Machine-learning estimates, not calculations

Within surrogate HSE06, a complex of an Al atom occupying a Ti site and C substituting for Ti in rutile TiO2 (P42/mnm) is found to have a binding energy (attraction positive) for Al_Ti(-1) + C_Ti(-2) → Al_Ti–C_Ti(-3) of 0.13 eV.

Within ML-HSE06, the -1 state of interstitial Sb atoms in Si3N4 (β-phase) is found to have a migration barrier of 0.35 eV.